Surrogate-model predictions

At the ML-predicted HSE06 level, a manganese interstitial defect paired with gallium on the silicon site in 4H-SiC (P63mc) (remark: shallow levels aren't counted) shows a (0/+) defect level above the top of the valence band of 1.67 eV.
At the surrogate HSE06 level, niobium on the zirconium site paired with iodine on the oxygen site in monoclinic ZrO2 (remark: shallow levels aren't counted) shows a (2-/0) defect level above the top of the valence band of 4.87 eV.
At the ML-HSE06 level, an iron interstitial defect paired with sulfur on the oxygen site in baddeleyite-type HfO2 (remark: shallow levels aren't counted) shows a (7+/8+) defect level above the top of the valence band of 0.27 eV.
At the ML-predicted HSE06 level, a copper interstitial defect paired with a beryllium interstitial defect in Si (remark: shallow levels aren't counted) shows a (0/+) defect level above the top of the valence band of 0.99 eV.
According to ML-estimated HSE06, Mn on Al's site next to interstitial N in wurtzite AlN (P63mc) (remark: shallow levels aren't counted) has a (2-/-) defect level above the top of the valence band of 3.85 eV.
At the ML-predicted HSE06 level, gallium on the silicon site paired with carbon on the oxygen site in zircon-type HfSiO4 (remark: shallow levels aren't counted) shows a (+/3+) defect level above the top of the valence band of 3.01 eV.
At the ML-HSE06 level, tin on the indium site paired with fluorine on the phosphorus site in InP (remark: shallow levels aren't counted) shows a (0/+) defect level above the top of the valence band of 1.25 eV.
At the estimated HSE06 level, a fluorine interstitial defect paired with a substitutional tin impurity in diamond (C) (remark: shallow levels aren't counted) shows a (-/0) defect level above the top of the valence band of 1 eV.
According to ML-predicted HSE06, a copper interstitial defect paired with an oxygen-on-aluminum antisite defect in alpha-Al2O3 (remark: shallow levels aren't counted) has a (-/0) defect level above the top of the valence band of 4.45 eV.
According to ML-HSE06, magnesium on the silicon site paired with lutetium on the silicon site in low quartz (SiO2) (remark: shallow levels aren't counted) has a (3-/2-) defect level above the top of the valence band of 4.91 eV.
At the ML-estimated HSE06 level, yttrium on the titanium site paired with iron on the titanium site in anatase TiO2 (I41/amd) (remark: shallow levels aren't counted) shows a (0/+) defect level above the top of the valence band of 1.04 eV.
According to ML-HSE06, tin on the gallium site paired with hafnium on the gallium site in GaN (remark: shallow levels aren't counted) has a (+/2+) defect level above the top of the valence band of 3.09 eV.
At the surrogate HSE06 level, chlorine on the oxygen site paired with silver on the gallium site in monoclinic Ga2O3 (remark: shallow levels aren't counted) shows a (-/0) defect level above the top of the valence band of 1.56 eV.
According to surrogate HSE06, antimony on the silicon site paired with iron on the germanium site in zincblende SiGe (modeled as an ordered alloy) (remark: shallow levels aren't counted) has a (0/+) defect level above the top of the valence band of 1.08 eV.
According to ML-HSE06, silicon on the molybdenum site paired with copper on the molybdenum site in molybdenite (MoS2) (P63/mmc) (remark: shallow levels aren't counted) has a (2-/-) defect level above the top of the valence band of 0.57 eV.
At the estimated HSE06 level, K on Ga's site next to interstitial F in InGaZnO4 (P2/m) (an ordered alloy) (remark: shallow levels aren't counted) shows a (2-/-) defect level above the top of the valence band of 1.72 eV.